Neither calculated nor measured, every value below is a machine-learned model's estimate of what the named method would find. Some random noise has been added.

With exchange and correlation described by ML-predicted r2SCAN+rVV10, the relaxed interfacial work of separation for Nb-ended aluminium diboride-type NbB2(0001) covered first with 13.7 Cl atoms per square nanometre and then with Al(111) (remark: this method has passed no lab check, and failed one on pairs that react) is 1.17 J/m².
The ML-predicted r2SCAN+rVV10 value of the film-substrate work of separation (including relaxation, with the impurity remaining on the surface where it is more stable) for anti-anatase-type Mo2N(100) covered first with Mn impurities at 6.0e14 cm⁻² and then with In(101) (remark: this method has passed no lab check, and failed one on pairs that react) is 2.85 J/m2.
Result for the Tl(0001)-on-MgF2(101) (rutile structure) interface carrying an amount of B equivalent to 0.50 ML (remark: not checked against measurements), ML-predicted r2SCAN level, relaxed film-substrate work of separation: 0.1 J/m2.
Entry for an interface holding 0.62 ML of C between TiN(001) and La-ended La2SiO5(010) (X1 oxyorthosilicate structure) (remark: not checked against measurements): ML-predicted r2SCAN relaxed film-substrate work of separation = 0.1 J/m².
Our ML-predicted r2SCAN+rVV10 estimate of the relaxed separation work (lower of the values for leaving the impurity on the film or on the substrate) for an interface holding a sheet density of 1.1e15 H atoms per cm² between Mo(110) and tetragonal zirconia-type HfO2(001) (remark: this method failed a lab check: a work of adhesion's change between two substrates) is 1.1 J/m2.
The ML-predicted r2SCAN value of the work of separation after relaxation for Cu(001) on aluminium diboride-type ScB2(10-11) with Mg at 4.8 atoms per nm² where the two meet (remark: not checked against measurements) is 2.9 J/m2.
The predicted work of separation for Sb(0001) in contact with TaN-ended Ta2N(-12-11) (ε-Fe2N structure) across an interface containing 5.9 atoms/nm² of O (remark: this method has passed no lab check, and failed one on pairs that react), using ML-predicted r2SCAN+rVV10, is 0.7 J/m2.
Q: What is the ML-predicted r2SCAN work of separation for the interface between Sn(100) and Si3N4(0001) (β-silicon nitride structure) containing C at a coverage of 0.81 ML (remark: not checked against measurements)? A: 0.02 J/m².
The impurity-modified work of separation for an overlayer of Pb(001) on TaSi2(11-21) (C40 structure) with C at a coverage of 0.90 ML at the buried interface (remark: not checked against measurements), according to ML-predicted r2SCAN, is 0.8 J/m2.
The ML-predicted r2SCAN+rVV10 data give the relaxed separation work (lower of the values for leaving the impurity on the film or on the substrate) for Pd(111) in contact with ZnWO4(010) (wolframite structure) across an interface containing 2.9 atoms/nm² of N (remark: this method failed a lab check: a work of adhesion's change between two substrates) as 0.7 J/m2.
Turning to an overlayer of K(110) on MgO(110) (rock salt structure) with 12.5 Cl atoms per square nanometre at the buried interface (remark: this method failed a lab check: a work of adhesion's change between two substrates), the ML-predicted r2SCAN+rVV10 relaxed work of separation (impurity left on the energetically preferred surface) amounts to 0.3 J/m².
In ML-predicted r2SCAN, the work of separation associated with Pt(111) on PtCoO2(01-12) (delafossite structure) with 5.8e14 Ti atoms per square centimetre between them (remark: not checked against measurements) is about 2.5 J/m2.
We report the ML-predicted r2SCAN+rVV10 relaxed work of adhesion for the Ru(0001)/rock salt-type SrO(110) junction incorporating an amount of B equivalent to 0.61 ML (remark: this method failed a lab check: a work of adhesion's change between two substrates) as about 3.4 J/m².
